Estimates for ideal, clean interfaces

Formula	Method	Remark	Work of separation [J/m²]
Ca(001) on NaTaO3(010) (orthorhombic perovskite structure)	ML-r²SCAN+rVV10	this method failed a lab check: a work of adhesion's change between two substrates	1.05
Pu2C3-type Y2C3(110) on a pyrite-type PdAs2(110) substrate	ML-r²SCAN+rVV10	-	2.43
cubic Ba3SnO(110) on a tetragonal CoPt(101) substrate	ML-r²SCAN+rVV10	-	1.42
pyrochlore Bi2Ru2O7(110) on a face-centered cubic Th(110) substrate	ML-r²SCAN+rVV10	-	6.1
Re(0001) deposited on InTaO4(−111)	ML-r²SCAN+rVV10	this method failed a lab check: a work of adhesion's change between two substrates	1.54
Pd(001) deposited on V-ended V2AlC(0001)	ML-r²SCAN+rVV10	this method has passed no lab check, and failed one on pairs that react	5.22
body-centered cubic Li(110) on an orthorhombic YGe(001) substrate	ML-r²SCAN+rVV10	-	1.44
L12 NbRh3(100) on a cubic VN(100) substrate	ML-r²SCAN+rVV10	-	3.01